Q: What does ML-DFT (r2SCAN) give for Al₄Ta (I4/m, tetragonal)?
A: The plasma frequency is 4.29 eV.

Task: estimate the ML-DFT (r2SCAN) result for LaCuRh2 (Cmcm).
Answer: plasma frequency 3.11 eV

Q: What does ML-DFT (r2SCAN) give for Fe₂₂Ag (Fd3̄m, cubic)?
A: The plasma frequency is 4.83 eV.

Task: estimate the ML-r²SCAN+rVV10 result for PdPt₂Te₆ (C2/m, monoclinic).
Answer: plasma frequency 3.07 eV

Task: estimate the ML-DFT (r2SCAN) result for La4CoAu (C2/c).
Answer: plasma frequency 2.13 eV

Task: estimate the ML-r²SCAN, from the Fermi surface result for Cr₄MnCu₃O₁₂ (Im3̄, cubic).
Answer: average plasma frequency 1.22 eV

Q: What does ML-DFT (r2SCAN) give for RhRu₂HfB (P4/mmm, tetragonal)?
A: The plasma frequency is 3.93 eV.

Task: estimate the ML-DFT (r2SCAN) result for Ni₁₂Pr₂Ge₇ (P6̄, hexagonal).
Answer: plasma frequency 2.43 eV

Task: estimate the ML-DFT (r2SCAN) result for Tl₂Pd₁₃ (Fmmm, orthorhombic).
Answer: plasma frequency 4.02 eV

Q: What does ML-DFT (r2SCAN) give for ZrScCa₂O₆ (C2/m, monoclinic)?
A: The plasma frequency is 1.44 eV.

Q: What does ML-DFT (r2SCAN) give for CuSb (P2₁/m, monoclinic)?
A: The plasma frequency is 6.58 eV.

Q: What does ML-DFT (r2SCAN) give for In₃La₂Zr (I4̄2d, tetragonal)?
A: The plasma frequency is 2.18 eV.

Task: estimate the ML-DFT (r2SCAN) result for Hg₆Cd₃AlTa₃Er₃ (P3m1, trigonal).
Answer: plasma frequency 2.89 eV

Q: What does ML-DFT (r2SCAN) give for Ga₃ZnRh (Immm, orthorhombic)?
A: The plasma frequency is 4.78 eV.

Task: estimate the ML-DFT (r2SCAN) result for Pt₃ZrCa₂Si₄ (P4̄m2, tetragonal).
Answer: plasma frequency 3.82 eV

Q: What does ML-DFT (r2SCAN) give for Pt₉Ni₉Y₄LaCa (Cmme, orthorhombic)?
A: The plasma frequency is 2.91 eV.

Q: What does ML-DFT (r2SCAN) give for NdCoSn5 (P4/mmm)?
A: The intraband plasma energy at the r2SCAN level is 3.93 eV.

Task: estimate the ML-DFT (r2SCAN) result for ordered SrMg₂.₅Zn₂.₅ (Pmmm, orthorhombic).
Answer: plasma frequency 5.24 eV

Q: What does ML-DFT (r2SCAN) give for Cu₄Pt₅Fe (P4/mmm, tetragonal)?
A: The plasma frequency is 6.09 eV.

Task: estimate the ML-DFT (r2SCAN) result for Al₅Sc₄Ba (P4/mmm, tetragonal).
Answer: plasma frequency 3.12 eV

Q: What does ML-DFT (r2SCAN) give for Zr₂Si₂Ge₉Sb₁₀ (Imma, orthorhombic)?
A: The plasma frequency is 2.36 eV.

Q: What does ML-DFT (r2SCAN) give for GaAu₄Ag₄ (I4/mmm, tetragonal)?
A: The plasma frequency is 7.09 eV.

Q: What does ML-DFT (r2SCAN) give for La2FeZn4Si3 (P-4m2)?
A: The plasma frequency is 2.05 eV.

Task: estimate the ML-DFT (r2SCAN) result for Fe4B (Pm-3m).
Answer: plasma frequency 4.12 eV